Estimates, from a fitted model

ML-estimated elastic modulus [GPa]:
titanium aluminum nitride Ti3AlN: 232
Sc0.022Zr0.418Ta0.48Nb0.08Ge: 226
CaSeCO5: 58
Si2La3: 78
Co-Cu-Pt compound Co0.91Cu0.09Pt3: 228
NiSb1.92As0.08: 121
hexagonal Ba3Ta6Ge4O26 (P-62m): 164
Zr3Si0.29Ge0.71C2: 278